Calculated results with some random noise added

We ran approximate HSE06 on substitutional Ge on the Ga site paired with the Si-on-Ga substitution at nearest-neighbour distance in wurtzite GaN in P63mc and found that its binding energy with pair and constituents neutral is -0.69 eV.